Properties predicted by machine learning for real and hypothetical materials:

* monoclinic GdRhO4 (space group C2/c): ML-r2SCAN estimated bandgap 0.21 eV